Approximate values from a learned model for known or invented materials (not simulated directly):

Within ML-r2SCAN+rVV10, a-B₂O₃-Al₂O₃-Y₂O₃ (molar ratio 47:47:6) (remark: a learned potential made the glass) is found to have an average cation coordination number of 4.0.
amorphous Ti51La25Ge24 oxide was studied in ML-r2SCAN+rVV10 (remark: a learned potential made the glass), where its average cation coordination number equals 5.8.
amorphous Si77Ir23 oxynitride with 14% N was studied in ML-r2SCAN+rVV10 (remark: a learned potential made the glass), where its average cation coordination number equals 4.2.
Within ML-r2SCAN+rVV10, a-MgO–TiO₂ (63 mol% MgO, 37 mol% TiO₂) (remark: a learned potential made the glass) is found to have an average cation coordination number of 5.2.
amorphous Sr52Y48 oxide was studied in ML-r2SCAN+rVV10 (remark: a learned potential made the glass), where its average cation coordination number equals 5.7.
Within ML-r2SCAN+rVV10, a-TiO₂–MgO–HfO₂–SiO₂ (36 mol% TiO₂, 30 mol% MgO, 20 mol% HfO₂, 14 mol% SiO₂) (remark: a learned potential made the glass) is found to have an average cation coordination number of 5.3.
a-TeO₂-ZrO₂ (molar ratio 51:49) was studied in ML-r2SCAN+rVV10 (remark: a learned potential made the glass), where its average cation coordination number equals 5.1.
Within ML-r2SCAN+rVV10, a-La₂O₃–HfO₂–SiO₂ (23.5 mol% La₂O₃, 44.4 mol% HfO₂, 32.1 mol% SiO₂) (remark: a learned potential made the glass) is found to have an average cation coordination number of 6.0.
amorphous Sn55S20Zn13Si12 oxide was studied in ML-r2SCAN+rVV10 (remark: a learned potential made the glass), where its average cation coordination number equals 5.0.
Within ML-r2SCAN+rVV10, a-Al₂O₃-BaO (molar ratio 90.5:9.5) (remark: a learned potential made the glass) is found to have an average cation coordination number of 4.7.
a-HfO₂–ZrO₂–SiO₂–Nb₂O₅ (73.8 mol% HfO₂, 15.4 mol% ZrO₂, 8.2 mol% SiO₂, 2.6 mol% Nb₂O₅) was studied in ML-r2SCAN+rVV10 (remark: a learned potential made the glass), where its average cation coordination number equals 6.2.
amorphous Si67Sn24B9 oxide was studied in ML-r2SCAN+rVV10 (remark: a learned potential made the glass), where its average cation coordination number equals 4.2.
a-Nb₀.₅₂Si₀.₄₈O₁.₂N₀.₇₁ was studied in ML-r2SCAN+rVV10 (remark: a learned potential made the glass), where its average cation coordination number equals 4.7.
a-ZnO–WO₃–GeO₂ (68 mol% ZnO, 23 mol% WO₃, 9 mol% GeO₂) was studied in ML-r2SCAN+rVV10 (remark: a learned potential made the glass), where its average cation coordination number equals 4.5.
a-HfO₂–P₂O₅–Ta₂O₅ (67.5 mol% HfO₂, 24.5 mol% P₂O₅, 7.9 mol% Ta₂O₅) was studied in ML-r2SCAN+rVV10 (remark: a learned potential made the glass), where its average cation coordination number equals 5.3.
amorphous Ca52Ti27W15Si6 oxide was studied in ML-r2SCAN+rVV10 (remark: a learned potential made the glass), where its average cation coordination number equals 5.7.
a-Nb₂O₅–In₂O₃–ZnO–MgO (38.5 mol% Nb₂O₅, 32.5 mol% In₂O₃, 17.1 mol% ZnO, 12 mol% MgO) was studied in ML-r2SCAN+rVV10 (remark: a learned potential made the glass), where its average cation coordination number equals 5.6.
a-B₂O₃–ZrO₂–Ta₂O₅ (41.3 mol% B₂O₃, 41.3 mol% ZrO₂, 17.5 mol% Ta₂O₅) was studied in ML-r2SCAN+rVV10 (remark: a learned potential made the glass), where its average cation coordination number equals 4.6.
Within ML-r2SCAN+rVV10, a-TeO₂-Al₂O₃ (molar ratio 89.5:10.5) (remark: a learned potential made the glass) is found to have an average cation coordination number of 4.1.
Within ML-r2SCAN+rVV10, amorphous Hf39Si34Al27 oxide (remark: a learned potential made the glass) is found to have an average cation coordination number of 5.0.
Within ML-r2SCAN+rVV10, a-ZrO₂-Na₂O (molar ratio 87:13) (remark: a learned potential made the glass) is found to have an average cation coordination number of 6.2.
Within ML-r2SCAN+rVV10, amorphous Al85N9Hf6 oxide (remark: a learned potential made the glass) is found to have an average cation coordination number of 4.7.
a-SiO₂–MgO–Al₂O₃ (72.9 mol% SiO₂, 22.9 mol% MgO, 4.2 mol% Al₂O₃) was studied in ML-r2SCAN+rVV10 (remark: a learned potential made the glass), where its average cation coordination number equals 4.1.
amorphous Ta94La6 oxide was studied in ML-r2SCAN+rVV10 (remark: a learned potential made the glass), where its average cation coordination number equals 5.8.
Within ML-r2SCAN+rVV10, a-B₂O₃–SiO₂–GeO₂ (33.3 mol% B₂O₃, 58.7 mol% SiO₂, 8 mol% GeO₂) (remark: a learned potential made the glass) is found to have an average cation coordination number of 3.5.
Within ML-r2SCAN+rVV10, a-Al₂O₃–La₂O₃–HfO₂ (40 mol% Al₂O₃, 33.9 mol% La₂O₃, 26.1 mol% HfO₂) (remark: a learned potential made the glass) is found to have an average cation coordination number of 5.6.
Within ML-r2SCAN+rVV10, a-B₂O₃–HfO₂ (35.1 mol% B₂O₃, 64.9 mol% HfO₂) (remark: a learned potential made the glass) is found to have an average cation coordination number of 4.8.
Within ML-r2SCAN+rVV10, a-Si₀.₄₉La₀.₂₇Ta₀.₂₄O₀.₆₈N₀.₈₇ (remark: a learned potential made the glass) is found to have an average cation coordination number of 5.1.
amorphous Al51Ti25Hf24 oxide was studied in ML-r2SCAN+rVV10 (remark: a learned potential made the glass), where its average cation coordination number equals 5.3.
Within ML-r2SCAN+rVV10, a-Si₀.₄₅Mg₀.₃Y₀.₂₅O₀.₉₆N₀.₄₁ (remark: a learned potential made the glass) is found to have an average cation coordination number of 4.8.
a-Ga₂O₃–In₂O₃–SiO₂ (52.7 mol% Ga₂O₃, 29.1 mol% In₂O₃, 18.2 mol% SiO₂) was studied in ML-r2SCAN+rVV10 (remark: a learned potential made the glass), where its average cation coordination number equals 4.8.
Within ML-r2SCAN+rVV10, amorphous Sn48Al34Si14Zn4 oxide (remark: a learned potential made the glass) is found to have an average cation coordination number of 5.2.